Properties predicted by machine learning for materials that may not exist (not first-principles results).

Task: estimate the ML-HSE06 hybrid DFT result for Mo2O11Ta2 [C2/m].
Answer: clamped-ion dielectric permittivity ε(∞) 4.27

Q: What does ML-HSE06 hybrid DFT give for BaCrO8P2 [P1]?
A: The clamped-ion dielectric permittivity ε(∞) is 3.70.

Task: estimate the ML-HSE06 hybrid DFT result for Ca2NbVO6 [P21/c].
Answer: clamped-ion dielectric permittivity ε(∞) 4.80

Q: What does ML-HSE06 hybrid DFT give for Sr3MnNb2O9 [P-4]?
A: The clamped-ion dielectric permittivity ε(∞) is 4.29.